Surrogate-model predictions

C, Pt atom at an interstitial site [+2], diamond-cubic; surrogate HSE06; activation energy for migration 4.24 eV